Surrogate-model predictions

{"compound": "Sc(0001) on Pd2Si(0001) (Fe2P structure)", "method": "ML-r2SCAN+rVV10", "remark": "this method has passed no lab check, and failed one on pairs that react", "work of separation [J/m2]": 3.75}
{"compound": "P63mc BeO(10-10) on Amm2 La4O4Se3(100)", "method": "ML-r2SCAN+rVV10", "work of separation [J/m2]": 0.65}